Estimated by a model fitted to DFT

## Fm-3m CoSi2(110) on P42/mnm MgF2(110)
surrogate r²SCAN+rVV10 results
remark: this method failed a lab check: work of separation
work of separation per unit area: 0.6 J m⁻²

## P63/mmc La(0001) on Pnnm Zr2Se(010)
surrogate r²SCAN+rVV10 results
work of separation per unit area: 2.2 J m⁻²

## Co2B(110) deposited on Pd(111)
surrogate r²SCAN+rVV10 results
work of separation per unit area: 4.2 J m⁻²

## Fm-3m YH2(110) on R-3 MgTiO3(01-12)
surrogate r²SCAN+rVV10 results
remark: this method failed a lab check: work of separation
work of separation per unit area: 1.7 J m⁻²

## Au(100) deposited on Bi4Si3O12(110)
surrogate r²SCAN+rVV10 results
remark: this method failed a lab check: work of separation
work of separation per unit area: 0.7 J m⁻²

## MoO3(100) deposited on CaSe(100)
surrogate r²SCAN+rVV10 results
work of separation per unit area: 0.4 J m⁻²

## Ta(100) deposited on LiAlGe(110)
surrogate r²SCAN+rVV10 results
remark: this method failed a lab check: work of separation
work of separation per unit area: 3 J m⁻²

## cubic ZnS(111)B deposited on NaErS2(0001)
surrogate r²SCAN+rVV10 results
work of separation per unit area: 0.8 J m⁻²

## Ru(10-10) deposited on CaZrO3(010)
surrogate r²SCAN+rVV10 results
remark: this method failed a lab check: work of separation
work of separation per unit area: 1.9 J m⁻²

## P63/mmc Lu(10-11) on Pnma PtSi(100)
surrogate r²SCAN+rVV10 results
work of separation per unit area: 4.1 J m⁻²

## Ti3AlN(100) deposited on BaBr2(001)
surrogate r²SCAN+rVV10 results
remark: this method failed a lab check: work of separation
work of separation per unit area: 0.7 J m⁻²

## Ta(110) deposited on BiO2(100)
surrogate r²SCAN+rVV10 results
remark: this method failed a lab check: work of separation
work of separation per unit area: 5 J m⁻²

## YAg(110) deposited on Y2C(0001)
surrogate r²SCAN+rVV10 results
work of separation per unit area: 1.8 J m⁻²

## Zr(10-11) deposited on TmIn3(111)
surrogate r²SCAN+rVV10 results
work of separation per unit area: 2.8 J m⁻²

## I4/mmm Mn2Au(001) on Fm-3m TiN(100)
surrogate r²SCAN+rVV10 results
work of separation per unit area: 2.2 J m⁻²

## YPt3(100) deposited on Hf3Te2(001)
surrogate r²SCAN+rVV10 results
work of separation per unit area: 1.4 J m⁻²

## Cr3Si(100) deposited on tetragonal YSi2(001)
surrogate r²SCAN+rVV10 results
work of separation per unit area: 3.4 J m⁻²

## Im-3m W(110) on I41md TaP(103)
surrogate r²SCAN+rVV10 results
work of separation per unit area: 4.3 J m⁻²

## YPd3(100) deposited on PrOI(001)
surrogate r²SCAN+rVV10 results
remark: this method failed a lab check: work of separation
work of separation per unit area: 0.7 J m⁻²

## Y5Ge3(10-10) deposited on TaAs(001)
surrogate r²SCAN+rVV10 results
work of separation per unit area: 3.4 J m⁻²

## Cu3Al(021) deposited on Ni3B(010)
surrogate r²SCAN+rVV10 results
work of separation per unit area: 4.7 J m⁻²

## Ir(111) deposited on Pt2Ge3(100)
surrogate r²SCAN+rVV10 results
work of separation per unit area: 3.6 J m⁻²

## ZrB12(111) deposited on Ta4AlC3(0001)
surrogate r²SCAN+rVV10 results
work of separation per unit area: 7.3 J m⁻²

## Cmcm NbB(010) on Immm K2PtS2(011)
surrogate r²SCAN+rVV10 results
remark: this method failed a lab check: work of separation
work of separation per unit area: 1.3 J m⁻²

## P21/m V2O5(001) on Fm-3m Rb2SnCl6(111)
surrogate r²SCAN+rVV10 results
work of separation per unit area: 0.2 J m⁻²

## HfMo2(100) deposited on Nb3Au(100)
surrogate r²SCAN+rVV10 results
work of separation per unit area: 5.6 J m⁻²

## ZrRu(110) deposited on Ta2N(0001)
surrogate r²SCAN+rVV10 results
work of separation per unit area: 4.7 J m⁻²

## Rh(100) deposited on Pt2Ge(10-10)
surrogate r²SCAN+rVV10 results
work of separation per unit area: 4 J m⁻²

## PtSn(10-11) deposited on Co2MnSn(100)
surrogate r²SCAN+rVV10 results
work of separation per unit area: 3.7 J m⁻²

## In(101) deposited on Co2MnGe(110)
surrogate r²SCAN+rVV10 results
work of separation per unit area: 2.1 J m⁻²

## hexagonal La(0001) deposited on CdCl2(0001)
surrogate r²SCAN+rVV10 results
remark: this method failed a lab check: work of separation
work of separation per unit area: 0.8 J m⁻²

## LaMg3(100) deposited on Sr3BiN(110)
surrogate r²SCAN+rVV10 results
remark: this method failed a lab check: work of separation
work of separation per unit area: 0.9 J m⁻²